Estimated by a model fitted to DFT

Within ML-estimated HSE06, migration of the W interstitial in polar orthorhombic hafnium oxide (singly positive) is found to have a migration barrier of 2.64 eV.
Within ML-HSE06, the Pd–C complex (Pd_Si–C_i) in diamond cubic silicon is found to have a pairing energy (energy released on pairing) for Pd_Si^{+} + C_i^{0} → (Pd_Si–C_i)^{+} of 1.42 eV.
Within surrogate HSE06, a pair made of a Cl substitutional on C and a vanadium interstitial in 4H-silicon carbide in P6_3mc (remark: shallow levels aren't counted) is found to have a trap level Et − Ev (4+/3+) of 0.64 eV.
Within ML-HSE06, a pair made of a vanadium interstitial and a vanadium interstitial in wurtzite aluminum nitride in P6_3mc is found to have a pairing energy (energy released on pairing) for neutral defects of 1.6 eV.
The P–Cu complex (P_N–Cu_i) in wurtzite gallium nitride in P6_3mc was studied in ML-HSE06 (remark: shallow levels aren't counted), where its trap level Et − Ev (2+/+) equals 0.66 eV.